Estimated by a model fitted to DFT

With ML-predicted r2SCAN+rVV10, we obtain for a film of Y2C (10-14) (R-3m) on Hf3AlN (001) (Cmcm) a work of separation W_sep of 2.02 J m-2. With ML-predicted r2SCAN+rVV10, we obtain for a film of YPd3 (111) (Pm-3m) on NiB (010) (Cmcm) a work of separation W_sep of 2.91 J m-2. Calculations on a film of CoSn2 (100) (I4/mcm) on ThTe (110) (Pm-3m) with ML-predicted r2SCAN+rVV10 yield a work of separation W_sep of 1.68 J m-2. With ML-predicted r2SCAN+rVV10, we obtain for a film of SnTe (110) (Fm-3m) on ZnSnSb2 (110) (I-42d) a work of separation W_sep of 0.72 J m-2. Calculations on the W (110)/SiC (110) (zinc blende type) interface with ML-predicted r2SCAN+rVV10 (remark: this method failed its lab check) yield a work of separation W_sep of 4.02 J m-2. With ML-predicted r2SCAN+rVV10, we obtain for a film of ZnPtF6 (01-12) (R-3) on BiGaO3 (010) (Pcca) a work of separation W_sep of 0.41 J m-2. With ML-predicted r2SCAN+rVV10, we obtain for a film of NbN (10-10) (P-6m2) on MgAu (111) (Pm-3m) a work of separation W_sep of 1.68 J m-2. Calculations on a film of FeCo (110) (Pm-3m) on BaTiO3 (010) (Amm2) with ML-predicted r2SCAN+rVV10 (remark: this method failed a lab check: work of separation) yield a work of separation W_sep of 1.48 J m-2. Calculations on a film of SnF4 (001) (I4/mmm) on MoS2 (0001) (R3m) with ML-predicted r2SCAN+rVV10 yield a work of separation W_sep of 0.19 J m-2. Calculations on Fm-3m Pb(111) on P42/mnm ZnF2(101) with ML-predicted r2SCAN+rVV10 (remark: this method failed a lab check: work of separation) yield a work of separation W_sep of 0.51 J m-2. With ML-predicted r2SCAN+rVV10, we obtain for Fm-3m Cu(100) on Pm-3m NdCd(110) a work of separation W_sep of 2.53 J m-2. With ML-predicted r2SCAN+rVV10, we obtain for a film of ScPO4 (110) (I4_1/amd) on SiSe2 (100) (Ibam) a work of separation W_sep of 0.18 J m-2.